# Properties predicted by machine learning (not simulated directly)

## Sr5Sn2 [C2/c]
ML-DFT (r2SCAN) results
N(EF): 0.216 per eV per atom

## Ni₅Mg intermetallic [C2/m]
ML-DFT (r2SCAN) results
N(EF): 0.94 per eV per atom